Rough figures, taken from calculations and perturbed at random.

For the E<sub>mig</sub> for 3D diffusion for Ca migration by the interstitial mechanism in InP (F-43m, zinc-blende, charge +2), the approximate DFT-r2SCAN value is about 1.0 eV.
For V<sub>Si</sub>-mediated Te<sub>Si</sub> diffusion in silicon carbide (F-43m, cubic, 3C, singly positive, unpaired electrons: 1), we find the approximate DFT-r2SCAN E<sub>mig</sub> for 3D diffusion to be 6.1 eV.
Density functional theory with approximate DFT-HSE06 puts the migration barrier in the (0 0 1) plane for interstitial copper (Cu<sub>i</sub>) diffusion in lanthanum oxide (P-3m1, trigonal, hexagonal, doubly positive, unpaired electrons: 1) (remark: The lowest form's or the saddle's largest moves, in the smaller cell and then in HSE06, add up to over 0.8 Å, so HSE06's value is less sure) at about 0.65 eV.
Entry for interstitial potassium (K<sub>i</sub>) diffusion in boron arsenide (F-43m, cubic, zinc-blende, singly positive): approximate DFT-HSE06 E<sub>mig</sub> for 3D diffusion = about 1.6 eV.
Here the energy barrier for migration along [1 0 1] for interstitial titanium (Ti<sub>i</sub>) diffusion in zirconia (P2<sub>1</sub>/c, monoclinic, monoclinic, doubly positive) (remark: If the spin changes on the way, to 2 unpaired electrons, the barrier in HSE06 could be as low as 2.35 eV) is given by approximate DFT-HSE06 as 2.09 eV.
Approximate DFT-HSE06 E<sub>mig</sub> for 3D diffusion for interstitial palladium (Pd<sub>i</sub>) diffusion in carbon (Fd-3m, cubic, diamond-cubic, net charge 0): about 3.7 eV.
Result for V<sub>In</sub>-mediated Hf<sub>In</sub> diffusion in indium phosphide (F-43m, cubic, zinc-blende, doubly negative), approximate DFT-r2SCAN level, E<sub>mig</sub> for 3D diffusion: 1.76 eV.
In approximate DFT-r2SCAN, the E<sub>mig</sub> for 3D diffusion associated with Ag migration by the vacancy mechanism in Nb (Im-3m, bcc, on Nb's site, paired with a vacancy of Nb) is about 0.66 eV.
The E<sub>mig</sub> for 3D diffusion that approximate DFT-r2SCAN assigns to interstitial boron (B<sub>i</sub>) diffusion in cadmium telluride (F-43m, cubic, zinc-blende, singly positive) is about 0.69 eV.
In the case of Cl migration by the interstitial mechanism in Y3Al5O12 (Ia-3d, garnet, charge -1) (remark: In r2SCAN a form with the displaced host atom further from the guest, or the host further rearranged, lies up to 0.7 eV below the lowest compact form), the energy barrier for migration along [1 -1 1] from approximate DFT-r2SCAN is about 1.03 eV.
According to approximate DFT-HSE06, the E<sub>mig</sub> for 3D diffusion for interstitial carbon (C<sub>i</sub>) diffusion in scandium oxide (Ia-3, cubic, bixbyite, doubly negative) equals 2.5 eV.
For the energy barrier for migration along [0 1 0] for interstitial iron (Fe<sub>i</sub>) diffusion in gallium oxide (C2/m, monoclinic, β-phase, triply positive, unpaired electrons: 5), the approximate DFT-HSE06 value is 0.7 eV.
We consider Ru migration by the vacancy mechanism in TiSi2 (Fddd, C54, on Ti's site, paired with a vacancy of Ti), for which the approximate DFT-r2SCAN energy barrier for migration along [0 1 1] is about 4.54 eV.
The short answer is that the approximate DFT-HSE06 E<sub>mig</sub> for 3D diffusion for interstitial tungsten (W<sub>i</sub>) diffusion in scandium oxide (Ia-3, cubic, bixbyite, net charge +6) (remark: r2SCAN's barrier changed by -1.05 eV from the smaller supercell to the larger, so it may not be converged in the cell's size; In r2SCAN a form with the displaced host atom further from the guest, or the host further rearranged, lies up to 1.3 eV below the lowest compact form) is about 2.21 eV.
Next is interstitial chromium (Cr<sub>i</sub>) diffusion in tungsten diselenide (P6<sub>3</sub>/mmc, hexagonal, bulk 2H, singly positive, unpaired electrons: 5), where approximate DFT-HSE06 puts the migration barrier in the (0 0 1) plane at about 0.57 eV.
Note that the approximate DFT-r2SCAN energy barrier for migration along [0 0 1] for interstitial hydrogen (H<sub>i</sub>) diffusion in tantalum nitride (P-6m2, hexagonal, WC-type) is about 1.69 eV.
